{"formula": "a-SiO2–MgO (96 mol% SiO2, 4 mol% MgO)", "xc": "ML-r2SCAN", "remark": "a learned potential made the glass", "form. energy [eV atom⁻¹]": -2.92}
{"formula": "amorphous Si74Y17Sc9 oxynitride with 21% N", "xc": "ML-r2SCAN", "remark": "a learned potential made the glass", "form. energy [eV atom⁻¹]": -2.68}
{"formula": "a-SiO2–Y2O3–Ta2O5–TiO2 (73.3 mol% SiO2, 9.9 mol% Y2O3, 6.4 mol% Ta2O5, 10.5 mol% TiO2)", "xc": "ML-r2SCAN", "remark": "a learned potential made the glass", "form. energy [eV atom⁻¹]": -3.08}
{"formula": "a-Al2O3–Y2O3–SiO2–La2O3 (39.1 mol% Al2O3, 26.1 mol% Y2O3, 26.1 mol% SiO2, 8.7 mol% La2O3)", "xc": "ML-r2SCAN", "remark": "a learned potential made the glass", "form. energy [eV atom⁻¹]": -3.39}